Estimates, from a fitted model

# ML-estimated thermal conductivity k [W/m·K]
AsGeSbZn 4.6
Ba2O6PtTi 3.1
Al3NbO7 3.1
LaCuSCl2 0.8
Mn1.7Yb0.3Si2O7 4.2
As2CsO7Yb 2.5
Si2.6Ge0.4N3.71O0.22 19
Ru0.85Li0.15 49
Li1.99Te 5.8
Ga0.96Ni0.04N 55
SrS0.92Se0.08 5.9
CI3 1.4
ZrNiP 11
Ba0.999Y0.001F2.001 6.6
K2Ni3Se4 (Ibam) 1.9
Ag3SiAs7 0.9
Ag0.9Na0.1MgBi 9
C2Mg2Y 17
Ir3S8Zn2 8
Pt3Sb7Si 3.0
CaCdO4Si 3.1
O6PtV2 7.1
NaLi2IBr2 0.71
MgSiN2La0.016Gd0.004O0.03 (Pna2_1) 15